Approximate values: calculated results with some random noise added.

This section concerns interstitial Sb (Sb_i) diffusion in monoclinic ZrO2 (+5 charge state) (remark: r2SCAN's barrier changed by -0.31 eV from the smaller supercell to the larger, so it may not be converged in the cell's size), whose migration barrier along [1 0 1] in approximate r2SCAN is 2.2 eV.
In approximate r2SCAN, the ΔEm for 3D migration associated with interstitial Pt (Pt_i) diffusion in fluorite-type CaF2 (neutral) is about 1.0 eV.
Q: What is the approximate r2SCAN ΔEm for 3D migration for migration of the Mg_Ti–V_Ti pair in C54 TiSi2 (remark: 2 of the search's elastic bands or relaxations gave no result, which could hide a lower path)? A: about 3.82 eV.
In the approximate r2SCAN description of Pt migration by the interstitial mechanism in Si2N2O (Cmc21, orthorhombic, charge 0), the migration barrier along [0 0 1] is 1.2 eV.
Property: migration barrier along [0 0 1]; system: interstitial Ge (Ge_i) diffusion in β-Ga2O3 (+4 charge state) (remark: In r2SCAN a form with the displaced host atom further from the guest, or the host further rearranged, lies up to 0.1 eV below the lowest compact form); approximate HSE06 value: about 0.52 eV.
